Learned estimates of DFT results for materials that may not exist (not simulated directly)

When LiEuAlCl6 (lithium europium aluminum chloride) in F-43m is calculated with ML-r²SCAN shifted to the HSE06 gap, the linear absorption coefficient (direct transitions, 589 nm) is 0.0 per μm.